Estimated by a model fitted to DFT

Crystal  Theory  Work of separation [J/m²]
CsCl-type VTc(111) with a monoclinic MoO2(010) overlayer  ML-predicted r2SCAN+rVV10  3.1